ML-r2SCAN+rVV10 gives the (010) surface of AlBi15Br48 (Cm) a surface formation energy of 0.21 J m-2.
ML-r2SCAN with hybrid band edges predicts that a-BLaO3 on SiGe (remark: a learned potential made the glass; this method failed a lab check) has a ΔE_c (insulator minus the semiconductor) of 2.86 eV.